Surrogate-model predictions

According to ML-estimated r2SCAN+rVV10, β-W(100) deposited on body-centered tetragonal In(110) has a work of separation of 3.03 J/m². At the ML-estimated r2SCAN+rVV10 level, Pm-3m BaNbO3(100) on Pbcm CaNb2O4(100) (remark: this method failed a lab check: work of separation) shows a work of separation of 1.65 J/m². According to ML-estimated r2SCAN+rVV10, P4/nmm HfSiS(001) on Pnma Ba3GeO(010) (remark: this method failed a lab check: work of separation) has a work of separation of 0.78 J/m². According to ML-estimated r2SCAN+rVV10, 1T-PtTe2(0001) deposited on rhombohedral NaHF2(01-12) (remark: this method failed a lab check: work of separation) has a work of separation of 0.18 J/m². According to ML-estimated r2SCAN+rVV10, Na(110) on 4H-type SiC(11−20) (remark: this method failed its lab check) has a work of separation of 1.23 J/m². According to ML-estimated r2SCAN+rVV10, fcc Al(110) deposited on cubic Ir(111) has a work of separation of 4.57 J/m². According to ML-estimated r2SCAN+rVV10, cubic Ge(100) deposited on tetragonal CuInSe2(110) has a work of separation of 0.94 J/m². At the ML-estimated r2SCAN+rVV10 level, Fd-3m LaRh2(100) on I4/mcm Ta2Ni(211) shows a work of separation of 4.27 J/m². At the ML-estimated r2SCAN+rVV10 level, cubic ScSe(100) deposited on monoclinic Bi2O3(10-1) (remark: this method failed a lab check: work of separation) shows a work of separation of 0.81 J/m². At the ML-estimated r2SCAN+rVV10 level, cubic ScSe(100) deposited on L12 NbIr3(111) shows a work of separation of 2.54 J/m². According to ML-estimated r2SCAN+rVV10, hexagonal SrP(10-10) deposited on hexagonal LaSeF(10-10) has a work of separation of 0.92 J/m². At the ML-estimated r2SCAN+rVV10 level, hexagonal MnBi(10-10) deposited on cubic FeCo(110) shows a work of separation of 2.42 J/m². According to ML-estimated r2SCAN+rVV10, Pt(001) on Na2O(111) (remark: this method failed a lab check: a work of adhesion's change between two substrates) has a work of separation of 0.84 J/m². At the ML-estimated r2SCAN+rVV10 level, P63/mmc CrSb(10-10) on P63/mmc InGaO3(11-20) (remark: this method failed a lab check: work of separation) shows a work of separation of 1.1 J/m². At the ML-estimated r2SCAN+rVV10 level, hexagonal Zn(0001) deposited on cubic V3Si(100) shows a work of separation of 2.96 J/m². At the ML-estimated r2SCAN+rVV10 level, NiAl(110) on YTaO4(010) (remark: this method failed a lab check: a work of adhesion's change between two substrates) shows a work of separation of 0.68 J/m².